Neural-network predictions for known or invented materials (not simulated directly)

monoclinic B₂Ca₂MgO₆ (space group C2/m) / ML-r2SCAN meta-GGA (remark: without LO-TO splitting) / highest phonon wavenumber at q = 0 (without LO–TO splitting): 1290 1/cm
CeTh3Sc2Tl2S12 (space group P21) / ML-r2SCAN+rVV10 (remark: without LO-TO splitting) / highest phonon wavenumber at q = 0 (without LO–TO splitting): 357 1/cm
ullmannite-type PdSbTe / ML-r2SCAN+rVV10 (remark: without LO-TO splitting) / highest phonon wavenumber at q = 0 (without LO–TO splitting): 176 1/cm
hexagonal AlAsCa₃O₃ (space group P6₃/mmc) / ML-r2SCAN meta-GGA (remark: without LO-TO splitting) / highest phonon wavenumber at q = 0 (without LO–TO splitting): 847 1/cm